These calculated values have been blurred a little, so none is exact

{"formula": "InP (indium phosphide)", "case": "Si_In-V_P pair", "xc": "approximate HSE06", "E_b (> 0 is attractive) for (Si_In–V_P)[0] formed from Si_In[+1] + V_P[-1] [eV]": 0.24}
{"formula": "CaF2 (calcium fluoride)", "sg": "Fm-3m, #225", "case": "O_F-V_Ca pair", "xc": "approximate HSE06", "remark": "the host may rearrange around O_F–v_Ca(-1); O_F–v_Ca can rearrange into a lower defect; the host may rearrange around v_Ca(0)", "E_b (> 0 is attractive) for neutral pair from neutral constituents [eV]": 0.36}
{"formula": "GaN (gallium nitride)", "case": "Sn_Ga-Sn_Ga pair", "xc": "approximate HSE06", "E_b (> 0 is attractive) for neutral pair from neutral constituents [eV]": -0.32}
{"formula": "4H-silicon carbide", "case": "complex formed by a Ge-on-Si substitution and a vanadium-on-Si substitution", "xc": "approximate HSE06", "E_b (> 0 is attractive) for neutral pair from neutral constituents [eV]": -0.07}
{"formula": "β-gallium oxide", "case": "Sn_Ga-V_Ga pair", "xc": "approximate HSE06", "remark": "Sn_Ga–v_Ga can rearrange into a lower defect; v_Ga can rearrange into a lower defect", "E_b (> 0 is attractive) for neutral pair from neutral constituents [eV]": 3.79}
{"formula": "AlN (aluminum nitride)", "case": "S_N-S_N pair", "xc": "approximate HSE06", "E_b (> 0 is attractive) for (S_N–S_N)[+2] formed from S_N[+1] + S_N[+1] [eV]": -0.22}
{"formula": "wurtzite ZnO", "sg": "P63mc", "case": "S on O's site next to interstitial H", "xc": "approximate HSE06", "E_b (> 0 is attractive) for Fermi energy at the conduction band edge [eV]": -0.28}
{"formula": "GaP (gallium phosphide)", "case": "V_P-H_i pair", "xc": "approximate HSE06", "remark": "v_P–H_i can rearrange into a lower defect; v_P can rearrange into a lower defect", "E_b (> 0 is attractive) for (V_P–H_i)[0] formed from V_P[-1] + H_i[+1] [eV]": 1.69}
{"formula": "Si (silicon)", "case": "In_Si-N_Si pair", "xc": "approximate HSE06", "E_b (> 0 is attractive) for (In_Si–N_Si)[0] formed from In_Si[-1] + N_Si[+1] [eV]": 1.6}
{"formula": "sapphire (alumina)", "case": "V_Al-V_O pair", "xc": "approximate HSE06", "remark": "v_Al can rearrange into a lower defect", "E_b (> 0 is attractive) for (V_Al–V_O)[-2] formed from V_Al[-3] + V_O[+1] [eV]": 1.82}
{"formula": "GaAs (gallium arsenide)", "case": "Cu_Ga-Sn_Ga pair", "xc": "approximate HSE06", "E_b (> 0 is attractive) for neutral pair from neutral constituents [eV]": 1.55}
{"formula": "rhombohedral LaAlO3", "sg": "R-3c", "case": "Ca on La's site next to Ca on La's site", "xc": "approximate HSE06", "E_b (> 0 is attractive) for (Ca_La–Ca_La)[+1] formed from Ca_La[0] + Ca_La[+1] [eV]": 0.02}